Surrogate-model predictions

formula	symmetry	case	method	remark	result
zinc-blende InP	-	Ga_P-O_P pair	ML-estimated HSE06	-	pair binding energy at total charge +1 0.46 eV
Al2O3	R-3c	Mn interstitial with charge +2, corundum	estimated r2SCAN	-	energy barrier for diffusion (excluding formation) 3.51 eV
monoclinic ZrO2	P21/c	F in place of one O atom next to S substituting for O	estimated HSE06	shallow levels aren't counted	+7/+5 charge-state transition energy above the VBM 0.85 eV
In0.5Ga0.5As, with In and Ga in alternate (001) planes (the real alloy is mostly random)	-	substitutional Ca on the Ga sublattice next to a La atom occupying a Ga site	ML-predicted HSE06	-	binding energy (Fermi level at mid-gap) -0.1 eV
β-Ga2O3	-	one Y atom in place of a host Ga atom and the Hf_Ga substitutional defect side by side	surrogate HSE06	-	binding energy (positive if they attract) (Hf_Ga(+1) + Y_Ga(0) → Hf_Ga–Y_Ga(+1)) 0.07 eV
bixbyite Sc2O3	-	In_Sc-Lu_Sc complex	ML-predicted HSE06	-	energy gain upon In_Sc(0) + Lu_Sc(0) → In_Sc–Lu_Sc(0) 0.01 eV
SiC	P63mc	0 state of vacancy-assisted Ni on C sites (with V_C), 4H	ML-estimated r2SCAN	-	activation energy for migration 4.13 eV
rock-salt MgO	-	P on Mg's site next to interstitial O	ML-predicted HSE06	shallow levels aren't counted	E(+1/-1) − E_VBM 3.99 eV
beta-Si3N4	-	Fe-on-Si substitution with a single Ti atom replacing Si as its nearest neighbour	ML-estimated HSE06	-	binding energy (positive if they attract) (Fermi level at mid-gap) 0.18 eV
quartz (SiO2)	P3221	complex of B at a Si site and Hf at a Si site	ML-predicted HSE06	-	neutral complex dissociation energy 0.52 eV
BN	-	diffusing Se interstitials in the +1 charge state, hexagonal	ML-r2SCAN	-	migration barrier 0.31 eV
HfZrO4	Pc	W on the Hf sublattice paired with the O vacancy at nearest-neighbour distance, an ordered alloy	ML-predicted HSE06	-	binding energy (positive if they attract) (W_Hf(-2) + v_O(0) → W_Hf–v_O(-2)) 1.44 eV
SiGe	F-43m	O interstitial in the -2 charge state, ordered zinc-blende	ML-estimated HSE06	-	diffusion barrier 1.85 eV
wurtzite AlN	-	Mo substituting for Al paired with a Sn_Al substitution	surrogate HSE06	-	binding energy at E_F = the valence band's top -1.71 eV
α-CaF2	-	Ga_Ca-Ti_Ca pair	surrogate HSE06	shallow levels aren't counted	transition level below conduction band (-2/-3) 0.26 eV
ferroelectric orthorhombic HfO$_{2}$	-	pair made of rhenium incorporated on the hafnium sublattice and a vanadium interstitial defect	estimated DFT-HSE06	shallow levels aren't counted	transition level above valence band (+1/0) 3.97 eV
zinc-blende ZnTe	-	Li substituting for Zn next to P at a Te site	ML-predicted HSE06	-	binding energy of the complex formed via Li_Zn(-1) + P_Te(-1) → Li_Zn–P_Te(-2) -0.31 eV
hexagonal La2O3	-	nearest-neighbor pair of a Hf atom occupying a La site and a Cl_O substitution	estimated HSE06	shallow levels aren't counted	ε(+2/0) − E_V 4.72 eV
bixbyite In2O3	-	Sn on the In sublattice and Li substituting for In on neighbouring sites	estimated HSE06	-	binding energy (attraction positive) for Li_In(-1) + Sn_In(+1) → Li_In–Sn_In(0) 0.57 eV
garnet Y3Al5O12	-	Sn interstitial in the +2 charge state	ML-predicted HSE06	-	rate-limiting migration barrier 1.15 eV
c-Si	-	vanadium in an interstitial position neighboring N in an interstitial position	estimated hybrid DFT (HSE06)	-	binding energy (positive if they attract) (Fermi level at the valence band's top) 1.2 eV
rutile SnO2	P42/mnm	single Ca atom replacing Sn directly beside a single Ga atom replacing Sn	surrogate HSE06	-	binding energy (positive if they attract) (Ca_Sn(-2) + Ga_Sn(-1) → Ca_Sn–Ga_Sn(-3)) -0.7 eV
wurtzite GaN	-	Na interstitial with Sn at a site normally held by Ga as its nearest neighbour	surrogate HSE06	-	binding energy evaluated at mid-gap -0.45 eV
2H-WS2	-	nearest-neighbor pair of a Mg_W substitution and a C atom occupying a S site	ML-predicted HSE06	-	binding energy for C_S(-1) + Mg_W(-2) → C_S–Mg_W(-3) -0.38 eV